Rough figures, taken from calculations and perturbed at random

monoclinic HfO2 (space group P2_1/c, #14), Ta_Hf–H_i center | approximate DFT-HSE06 | (0/2+) transition level above the valence band 4.08 eV